Approximate values: calculated results with some random noise added.

For a Σ11(113) grain boundary in cobalt with oxygen occupying interstitial position 1, we find the approximate r²SCAN segregation energy per defect to be -0.89 eV.
The binding energy (positive if they attract) (Sc_Al(0) + v_N(+2) → Sc_Al–v_N(+2)) for Sc on Al's site next to a vacancy of N in wurtzite AlN (P63mc), according to approximate PBE0, is 0.62 eV.
The approximate PBE0 functional places the transition level above valence band (+4/+1) for the S-vacancy pair (S_{O}–V_{Zn}) in wurtzite ZnO (remark: S_O–v_Zn(+4) can rearrange into a lower defect; S_O–v_Zn(+4) may not be converged; S_O–v_Zn can rearrange into a lower defect) at about 0.92 eV.
Approximate HSE top of the highest hop in which the guest moves for vacancy-assisted diffusion of substitutional P on Ge sites in diamond-cubic Ge (No. 227, q = -1) (remark: At the lowest form or the saddle a carrier is only weakly bound, and spreads over much of the supercell): 0.61 eV.
The approximate r²SCAN data give the top of the highest hop in which the guest moves for W migration by the vacancy mechanism in Al (Fm-3m, fcc, on Al's site, paired with a vacancy of Al) as about 3.24 eV.
